Approximate values from a learned model for known or invented materials (not simulated directly).

When amorphous Fe93Mg4P3 is calculated with ML-r2SCAN (remark: a learned potential made the glass), the mass per unit volume is 7.25 g cm⁻³.
When the F-43m TiPtGe(110)/I-42d CuGaS2(110) interface is calculated with ML-r2SCAN+rVV10 with HSE06 band edges, the hole barrier from the film into the substrate is 0.62 eV.
When La3Cu2Se6 [I4/mmm] is calculated with ML-r2SCAN, the estimated VBM–CBM gap is 0.00 eV.
We ran ML-r2SCAN on the Nb_Rh + Rh_Nb antisite pair in NbRh2 [Immm, no. 71] (charge: 0) and found that its ΔE for site exchange of a nearby atom pair is 1.34 eV.
We ran ML-r2SCAN on ScNb3(AsO4)6 [R3, no. 146] and found that its estimated VBM–CBM gap is 3.75 eV.
When Nb(110)/WO3(010) is calculated with ML-r2SCAN+rVV10 with HSE06 band edges, the φBn is -0.14 eV.
When Sn3WO6 [P-1, no. 2] is calculated with ML-r2SCAN+rVV10, the estimated VBM–CBM gap is 1.51 eV.
When Ta2Co5 [Immm] is calculated with ML-r2SCAN+rVV10, the estimated VBM–CBM gap is 0.00 eV.